Estimated by a model fitted to DFT

ErMg(100) grown on LaRh2(100) by ML-estimated r2SCAN+rVV10 -> work of separation (WoS) 3.36 J/m^2
P63/mmc NiAs(10-10) on I4/mcm Ta5Ge3(110) by ML-estimated r2SCAN+rVV10 -> work of separation (WoS) 3.23 J/m^2